These calculated values have been blurred a little, so none is exact.

[approximate r²SCAN] The shift of the band offsets (InAs less GaSb) for P in place of Sb at the interface of InAs on GaSb(001) (0.66×10¹⁴ per cm²) is 0.03 eV.
Method: approximate r²SCAN; property: shift of the band offsets (Si0.5Ge0.5 less Si); structure: Pb replacing Ge or Si at the interface between Si0.5Ge0.5 and the Si(111) substrate (0.65×10¹⁴ cm⁻²) (remark: the alloy is an ordered stand-in); value: 0.0 eV.
For C substituting for Ge or Si at the Ge/Si(001) heterointerface (0.84×10¹⁴ cm⁻²), the approximate r²SCAN shift of the band offsets (Ge less Si) is about 0.00 eV.
Approximate r²SCAN shift of the band offsets (Ge less Si) for O as an interstitial at the interface of Ge on Si(001) (1.69×10¹⁴ per cm²) (remark: a nearly equal site gives another shift): about 0.0 eV.
The shift of the band offsets (GaAs less Ge) obtained with approximate r²SCAN for Sn substituting for Ge at the interface between GaAs and the Ge(110) substrate (0.73×10¹⁴ cm⁻²) is -0.02 eV.
